- HfO2 [R-3m], V_Hf, in the growth that favours it most: ML-r2SCAN+rVV10 with HSE06 band edges (remark: further charges may be stable) formation energy ΔEf with the Fermi level at the center of the bandgap 2.14 eV
- bazirite (BaZrSi3O9), Ba_Zr, in the growth that favours it most: ML-r2SCAN with HSE06 band edges (remark: further charges may be stable) formation energy ΔEf with the Fermi level at the center of the bandgap 2.78 eV
- Mg2SrP2 [P3m1], Mg_Sr, in the growth that favours it most: ML-r2SCAN with HSE06 band edges (remark: further charges may be stable) formation energy ΔEf with the Fermi level at the center of the bandgap 0.84 eV
- HgZn4Se4S [Imm2], Na_Zn: an ML model of the study of a defect (r2SCAN, against HSE06's band edges, with one trapped carrier's self-interaction removed) (remark: further charges may be stable) defect formation energy for a midgap Fermi level, minimized over the allowed atomic chemical potentials 0.57 eV
- ordered Sb2Te0.5Se2.5 [R-3m], Te_Se, in the growth that favours it most: ML-r2SCAN+rVV10 with HSE06 band edges (remark: further charges may be stable) formation energy ΔEf with the Fermi level at the center of the bandgap 0.03 eV
- ordered Sn0.5Ge0.5Te [Pm], Cl_i: an ML model of the study of a defect (r2SCAN+rVV10, against HSE06's band edges) (remark: further charges may be stable) defect formation energy for a midgap Fermi level, minimized over the allowed atomic chemical potentials 1.41 eV
- ZnSiO3 [Pnma], Al on Si's site: an ML model of the study of a defect (r2SCAN, against HSE06's band edges) (remark: further charges may be stable) defect formation energy for a midgap Fermi level, minimized over the allowed atomic chemical potentials -0.78 eV
- CdTe [P63mc], Cd on Te's site, in the growth that favours it most: ML-r2SCAN+rVV10 with HSE06 band edges (remark: further charges may be stable) formation energy ΔEf with the Fermi level at the center of the bandgap 2.03 eV